Machine-learning estimates, not calculations

compound & symmetry & system & functional & remark & result \\
\hline
3C-SiC & - & substitutional F on the C sublattice diffusing with a C vacancy with charge +1 & surrogate r2SCAN & - & migration energy 4.2 eV \\
crystalline InGaZnO4, with Ga and Zn ordered in rows & - & one Mg atom in place of a host Ga atom with Ge on the In sublattice as its nearest neighbour & ML-predicted HSE06 & shallow levels aren't counted & transition level above valence band (+1/0) 0.17 eV \\
beta-Ga2O3 & C2/m & I substituting for O next to a K interstitial & ML-HSE06 & - & binding energy for I_O(+2) + K_i(+1) → I_O–K_i(+3) -0.6 eV \\
Cu2O & Pn-3m & interstitial boron diffusion, cuprite, charge +1 & surrogate r2SCAN & - & energy barrier for diffusion (excluding formation) 1.01 eV \\
θ-Al2O3 & C2/m & Hf on Al's site next to interstitial C & surrogate HSE06 & shallow levels aren't counted & transition level above valence band (+3/+2) 0.97 eV \\
cubic BN & - & Be on B's site next to Li on B's site & ML-predicted HSE06 & shallow levels aren't counted & ε(-1/-2) referenced to the valence band edge 1.83 eV \\
monoclinic HfO2 & - & nearest-neighbour configuration of a single Be interstitial and one Ti atom in place of a host Hf atom & surrogate HSE06 & - & neutral complex dissociation energy 1.53 eV \\
alpha-quartz SiO2 & P3221 & one Na atom in an interstitial position paired with the Li-on-Si substitution at nearest-neighbour distance & ML-predicted HSE06 & - & binding energy (positive if they attract) (Li_Si(0) + Na_i(+1) → Li_Si–Na_i(+1)) 1.27 eV \\
bixbyite In2O3 & Ia-3 & Mo at a site normally held by In in the first coordination shell of an interstitial H atom & ML-HSE06 & - & binding energy (positive if they attract) (Mo_In(+1) + H_i(+1) + e⁻ → Mo_In–H_i(+1)) -0.28 eV \\
ZB InP & - & As_In-C_P pair & ML-predicted HSE06 & shallow levels aren't counted & charge transition level (0/-1) below the conduction band minimum 0.14 eV \\
monoclinic ZrO2 & P21/c & substitutional Al on the Zr sublattice next to P replacing an O atom & ML-estimated HSE06 & shallow levels aren't counted & transition level below conduction band (+7/+6) 5.06 eV \\
rutile TiO2 & - & complex of Be on the Ti sublattice and Mg substituting for Ti at nearest-neighbour separation & surrogate HSE06 & - & energy released by the reaction Be_Ti(0) + Mg_Ti(-2) → Be_Ti–Mg_Ti(-2) 0.4 eV \\
MgO & Fm-3m & migration of interstitial S, rock-salt, charge -2 & estimated r2SCAN & - & migration barrier 1.89 eV \\
WSe2 & - & mobile interstitial P with charge -1, bulk 2H & estimated r2SCAN & - & hopping barrier for long-range diffusion 1.13 eV \\
zinc-blende GaP & - & complex of Fe at a site normally held by Ga and the Cd-on-Ga substitution at nearest-neighbour separation & ML-predicted HSE06 & - & complex binding energy with E_F at mid-gap -0.17 eV \\
zircon-type HfSiO4 & - & Lu_Hf-Mg_Hf pair & surrogate HSE06 & - & binding energy (positive if they attract) (Lu_Hf(-1) + Mg_Hf(0) → Lu_Hf–Mg_Hf(-1)) 0.27 eV \\
wurtzite AlN & - & C interstitial next to Mg on the Al sublattice & ML-predicted HSE06 & - & binding energy (positive if they attract) (Mg_Al(-1) + C_i(-1) → Mg_Al–C_i(-2)) -0.13 eV \\
NiSi2 & - & Ni-site W with an adjacent Ni vacancy, fluorite-type & ML-r2SCAN & - & migration barrier 3.21 eV \\
wurtzite ZnO & - & Ti_Zn-Ti_Zn pair & surrogate HSE06 & shallow levels aren't counted & transition level above valence band (+3/+2) 1.67 eV \\
zinc-blende GaAs & - & C_i-Li_i pair & ML-estimated HSE06 & shallow levels aren't counted & +1/0 charge-state transition energy above the VBM 0.74 eV \\
alpha-GaN & - & lanthanum substituting for gallium paired with a missing gallium atom & ML-predicted HSE06 & shallow levels aren't counted & 0/-1 thermodynamic level (from VBM) 1.61 eV \\
beta-Si3N4 & P63/m & C at a site normally held by N immediately neighbouring Sn occupying one Si site & ML-estimated HSE06 & - & charge-neutral pair binding energy 0.16 eV \\
quartz-type GeO2 & - & single Cl atom replacing O as a nearest neighbour of Zr substituting for Ge & ML-predicted HSE06 & - & stabilization energy of the pair in Cl_O(+1) + Zr_Ge(0) → Cl_O–Zr_Ge(+1) 0.23 eV \\
zircon, ZrSiO4 & - & Be on Si's site next to Mo on Zr's site & ML-estimated HSE06 & - & charge-conserving binding energy for Be_Si(0) + Mo_Zr(+2) → Be_Si–Mo_Zr(+2) 0.36 eV \\
Hf0.5Zr0.5O2 in hafnia's polar orthorhombic form, with Hf and Zr in alternate (001) planes & - & one K atom in place of a host Zr atom and In at a site normally held by Hf on neighbouring sites & surrogate HSE06 & shallow levels aren't counted & E_C − ε(-2/-4) 3.54 eV \\
ceria (CeO2) & Fm-3m & C_O-Mn_Ce complex & ML-predicted HSE06 & shallow levels aren't counted & energy of the -3/-4 transition above the valence band top 3.5 eV \\
diamond & - & interstitial nitrogen beside interstitial copper & estimated HSE06 & - & binding energy of the -1 complex 2.15 eV \\
c-Si & - & Ag at a Si site next to Mo at a Si site & estimated HSE06 & shallow levels aren't counted & ε(+2/+1) − E_V 0.02 eV \\
rhombohedral LaAlO3 & - & Ag at a La site next to P at a La site & ML-HSE06 & - & complex binding energy for total charge 0 1.03 eV \\
diamond-cubic Ge & - & interstitial N atom immediately neighbouring an empty Ge lattice site & ML-HSE06 & - & neutral complex dissociation energy 2.3 eV \\
zinc-blende SiGe & F-43m & Sc replacing a Ge atom beside N in place of one Ge atom, an ordered alloy & ML-predicted HSE06 & shallow levels aren't counted & thermodynamic charge transition level (0/-1) from the valence band 0.67 eV \\
bixbyite Y2O3 & - & nearest-neighbor pair of zinc substituting for yttrium and sodium in place of one yttrium atom & ML-HSE06 & - & fixed-charge binding energy for Na_Y(-2) + Zn_Y(-1) → Na_Y–Zn_Y(-3) -0.31 eV \\